compound; symmetry; system; theory; remark; ionization energy [eV]
α-SrGe(PO4)2; -; (111) slab, from the bulk band edges; ML-HSE06 hybrid DFT; -; 9.1
BaPr2MgO5; Immm; (015) slab, from the bulk band edges; ML-r2SCAN+U; 4f levels left out; 5.0
Gd3BiO7; Cmcm; (010) slab, from the bulk band edges; ML-r2SCAN meta-GGA; -; 5.9
SrMo2O4; I4_1/a; (101) slab, from the bulk band edges; ML-HSE06 hybrid DFT; -; 2.9
Sr2HfS4; P2/m; (111) surface, from the bulk band edges; ML-HSE06 hybrid DFT; -; 5.3
fergusonite SmNbO4; -; (010) slab, from the bulk band edges; ML-HSE06 hybrid DFT; 4f levels left out; 8.2
Rb2HPO4·2H2O; P2_1/c; (010) slab, from the bulk band edges; ML-r2SCAN+U; -; 6.1
Zn3MgO4; R-3; (10-11) slab, from the bulk band edges; ML-HSE06 hybrid DFT; -; 6.9
CoGaO3; R-3; (10-11) surface, from the bulk band edges; ML-HSE06 hybrid DFT; -; 8.4
CrCs2O4; Imma; (001) slab, from the bulk band edges; ML-HSE06 hybrid DFT; -; 6.0
Sr2LaScO5; P-1; (110) slab, from the bulk band edges; ML-r2SCAN meta-GGA; -; 4.3
BiCuMgO3; P2_1/m; (10-1) slab, from the bulk band edges; ML-HSE06 hybrid DFT; -; 4.8
KC3ON4H; Fdd2; (011) slab, from the bulk band edges; ML-HSE06 hybrid DFT; -; 6.8
RbBe4(BO3)3; P1; (001) slab, from the bulk band edges; ML-r2SCAN meta-GGA; -; 6.5
BaCoF4; I4/mcm; (110) slab, from the bulk band edges; ML-HSE06 hybrid DFT; -; 6.4
CoI2; P-3m1; (10-12) surface, from the bulk band edges; ML-r2SCAN+U+rVV10; -; 6.5